TbAuAl2 (space group Cmcm), Tb and Al on each other's sites, charge: 0 by ML-r2SCAN meta-GGA -> formation energy of a close antisite pair 2.54 eV
orthorhombic LaIn3O6 (space group Pmc21), In–O antisite pair, charge: 0 by ML-r2SCAN meta-GGA -> formation energy of a close antisite pair 7.78 eV
tetragonal ScZn2MoN2 (space group I4/mcm), Mo–Sc antisite pair, charge: 0 by ML-r2SCAN meta-GGA -> formation energy of a close antisite pair 1.56 eV
cubic Y3ZnN (space group Pm-3m), Y–Zn antisite pair, charge: 0 by ML-r2SCAN meta-GGA -> formation energy of a close antisite pair 4.14 eV
cubic NiMoAuMg (space group F-43m), Au–Ni antisite pair, charge: 0 by ML-r2SCAN meta-GGA -> formation energy of a close antisite pair -0.13 eV
Fe2Pd (space group Cmcm), Pd and Fe on each other's sites, charge: 0 by ML-r2SCAN meta-GGA -> formation energy of a close antisite pair 0.17 eV
orthorhombic Nb3AuIr4 (space group Pmmm), Nb–Au antisite pair, charge: 0 by ML-r2SCAN meta-GGA -> formation energy of a close antisite pair 0.46 eV
Ti3Al (space group P63/mmc), Al and Ti on each other's sites, charge: 0 by ML-r2SCAN meta-GGA -> formation energy of a close antisite pair 1.04 eV
orthorhombic BaBe2Sb2 (space group Pnma), Sb–Be antisite pair, charge: 0 by ML-r²SCAN+rVV10 -> formation energy of a close antisite pair 3.77 eV
TaMo7 (space group P4/mmm), Ta and Mo on each other's sites, charge: 0 by ML-r2SCAN meta-GGA -> formation energy of a close antisite pair -0.02 eV
rhombohedral BaPtZn2 (space group R-3m), Pt–Zn antisite pair, charge: 0 by ML-r2SCAN meta-GGA -> formation energy of a close antisite pair 1.01 eV
rhombohedral YBe3As3 (space group R-3), As–Y antisite pair, charge: 0 by ML-r²SCAN+rVV10 -> formation energy of a close antisite pair 5.90 eV
monoclinic La2OSe2 (space group P21/c), O–Se antisite pair, charge: 0 by ML-r2SCAN meta-GGA -> formation energy of a close antisite pair 2.54 eV
orthorhombic La3In2Sn2 (space group Immm), In–Sn antisite pair, charge: 0 by ML-r2SCAN meta-GGA -> formation energy of a close antisite pair 0.19 eV
monoclinic C12H8FeN2 (space group P21/m), Fe–H antisite pair, charge: 0 by ML-r2SCAN meta-GGA -> formation energy of a close antisite pair 3.16 eV
orthorhombic SrBaSi (space group Pnma), Ba–Sr antisite pair, charge: 0 by ML-r2SCAN meta-GGA -> formation energy of a close antisite pair 0.24 eV
orthorhombic MnNi2 (space group Immm), Mn–Ni antisite pair, charge: 0 by ML-r²SCAN+rVV10 -> formation energy of a close antisite pair 0.65 eV
rhombohedral ordered Ga0.5Al0.5As (space group R3m), Al–Ga antisite pair, charge: 0 by ML-r²SCAN+rVV10 -> formation energy of a close antisite pair -0.04 eV
monoclinic Sc2AlN3 (space group C2/m), Sc–Al antisite pair, charge: 0 by ML-r2SCAN meta-GGA -> formation energy of a close antisite pair -0.25 eV
tetragonal PrAsTe (space group P4/nmm), As–Te antisite pair, charge: 0 by ML-r²SCAN+rVV10 -> formation energy of a close antisite pair 1.29 eV
hexagonal Ti2Cu9SeS9 (space group P-6m2), S–Se antisite pair, charge: 0 by ML-r²SCAN+rVV10 -> formation energy of a close antisite pair -0.05 eV
rhombohedral Ca4Ag6Ge8Pd3 (space group R-3m), Ca–Pd antisite pair, charge: 0 by ML-r2SCAN meta-GGA -> formation energy of a close antisite pair 1.61 eV
Ni2PdZn8 (space group C2/m), Zn and Ni on each other's sites, charge: 0 by ML-r2SCAN meta-GGA -> formation energy of a close antisite pair 0.21 eV
orthorhombic Zr4GaBiAsC (space group C2221), C–Ga antisite pair, charge: 0 by ML-r2SCAN meta-GGA -> formation energy of a close antisite pair 3.52 eV